Estimates for ideal, clean interfaces

Formula; Functional; Remark; Work of separation [J m-2]
orthorhombic CuSbS2(001) covered by cubic Ir(111); ML-r2SCAN+rVV10; this method failed a lab check: work of separation; 1.94
orthorhombic YF3(010) covered by orthorhombic SrGd2O4(001); ML-r2SCAN+rVV10; -; 1.23
Fm-3m Au(111) on P63/mmc Sc2O2S(0001); ML-r2SCAN+rVV10; this method failed a lab check: work of separation; 0.65
P63/mmc AuSn(0001) on R-3m CaCN2(01-12); ML-r2SCAN+rVV10; this method failed a lab check: work of separation; 0.57
Fd-3m ScNi2(100) on Pmmn RuB2(001); ML-r2SCAN+rVV10; -; 4.71
Ca(001) on LiNbO3(11−20) (lithium niobate structure); ML-r2SCAN+rVV10; this method failed a lab check: a work of adhesion's change between two substrates; 1.72
Ag(111) bonded to Ca-terminated CaZrO3(010); ML-r2SCAN+rVV10; this method failed a lab check: a work of adhesion's change between two substrates; 0.82
cubic TbN(100) covered by tetragonal Ni2B(211); ML-r2SCAN+rVV10; this method failed a lab check: work of separation; 2.45